Read every value below as a machine-learned estimate of what the stated method would give, not as a calculation or measurement. Some random noise has been added.

The surrogate HSE06 functional places the pair binding energy (energy of the isolated neutral defects minus that of the neutral pair) for the first-neighbour pair formed by the Cu interstitial and one Cd atom in place of a host Si atom in silicon at 1.6 eV.
[surrogate HSE06] The pair binding strength (energy by which the neutral pair lies below its separate neutral constituents) for substitutional B on the Si site paired with C on the Si sublattice at nearest-neighbour distance in SiGe is 0.2 eV.
The predicted defect-defect binding energy for vanadium occupying one Si site paired with the Fe_Si substitutional defect at nearest-neighbour distance in Si (remark: all defects neutral), using surrogate HSE06, is about 2.4 eV.
According to surrogate r2SCAN, the interfacial work of separation for Li(110) on ZnO(10-10) (wurtzite structure) with Cr at a coverage of 3/4 ML between them (remark: not checked against measurements) equals 1.8 J/m2.
Surrogate r2SCAN+rVV10 work of separation (relaxed separated slabs minus the joined interface, per unit area, with the impurity on its preferred side) for the RuAl(110)/tungsten carbide-type MoC(10-10) stack with B at a coverage of 3/4 ML between the layers (remark: this method has passed no lab check, and failed one on pairs that react): 3.6 J/m².
The surrogate r2SCAN functional places the segregation energy (energy change on moving the dopant from inside the semiconductor to its most stable interface site) for a single Co interstitial at the YRh5 (relaxed from COD 1523668)/Ge(111) interface (remark: an idealized interface) at about -2.1 eV.
Note on the BiS3V cluster in germanium: total binding energy (energy released on assembling the neutral cluster from isolated neutral defects) with surrogate HSE06 is 8.2 eV.
Turning to the Bi(0001)/NiSi(111) (MnP structure) boundary decorated with Cl at a coverage of 0.57 ML (remark: not checked against measurements), the surrogate r2SCAN relaxed work of separation amounts to 0.14 J/m2.
